-- ML-estimated Debye temperature of Nb6W is 288 K

-- ML-estimated Debye temperature of Pt₀.₄₉Pd₀.₅₁Te₂ is 208 K

-- ML-estimated Debye temperature of Sn₂GeBr₁₀ is 108 K

-- ML-estimated Debye temperature of Ba₀.₉₉Cu₀.₀₁Bi is 164 K

-- ML-estimated Debye temperature of I4/mcm Ba0.2Nd2S5Sr0.8Zn is 316 K

-- ML-estimated Debye temperature of Cu2Si3B is 452 K

-- ML-estimated Debye temperature of LuB4Pt is 503 K

-- ML-estimated Debye temperature of Na₃FeO is 462 K

-- ML-estimated Debye temperature of BaHg₂S₃ is 173 K

-- ML-estimated Debye temperature of GaP₃Ir is 440 K